Estimates for ideal, clean interfaces

1. LiF(100) (Fm-3m)/Ba2SnO4(001) (I4/mmm) stack: ML-estimated r²SCAN+rVV10 work of separation 0.52 J/m²
2. Hf2Si(001) (I4/mcm)/ScPd3(100) (Pm-3m) stack: ML-estimated r²SCAN+rVV10 work of separation 4.85 J/m²
3. K(100) (Im-3m)/Ba3GeO(010) (Pnma) stack: ML-estimated r²SCAN+rVV10 (remark: this method failed a lab check: work of separation) work of separation 0.47 J/m²
4. NdZn(111) (Pm-3m)/Pt(111) (Fm-3m) stack: ML-estimated r²SCAN+rVV10 work of separation 4.17 J/m²
5. Fm-3m TaN(100) on Pnma TiSi(001): ML-estimated r²SCAN+rVV10 work of separation 2.62 J/m²
6. NbGe2(10-10) (P6222)/AlAs(110) (F-43m) stack: ML-estimated r²SCAN+rVV10 (remark: this method failed a lab check: work of separation) work of separation 1.44 J/m²
7. SrTl(110) (Pm-3m)/NaHF2(01-12) (R-3m) stack: ML-estimated r²SCAN+rVV10 (remark: this method failed a lab check: work of separation) work of separation 0.53 J/m²
8. Pnma LaFeO3(100) on Pm-3m K3OI(100): ML-estimated r²SCAN+rVV10 work of separation 1.35 J/m²